InAlP2(110) with a K overlayer | ML-r2SCAN | specific interfacial energy -0.11 J/m^2
amorphous Sb26Si4S70 | ML-r2SCAN+D3 (remark: a learned potential made the glass) | formation energy E_f -0.17 eV/atom